Surrogate-model predictions

Calculations on S on O moving with a neighbouring V_O [0] in wurtzite BeO with ML-estimated r2SCAN yield a hopping barrier for long-range diffusion of 5.14 eV.
With ML-HSE06, we obtain for W_Zn bound to a nearest-neighbour Zn vacancy carrying total charge +2 in ZnTe (F-43m) (zinc-blende) an activation energy for migration of 1.91 eV.
With ML-r2SCAN, we obtain for Ar in interstitial configuration in the 0 charge state in Y2O3 (Ia-3) (bixbyite) a diffusion barrier of 1.26 eV.
Calculations on Sr interstitial in the +2 charge state in ZrO2 (monoclinic) with ML-r2SCAN yield an energy barrier for diffusion (excluding formation) of 2.41 eV.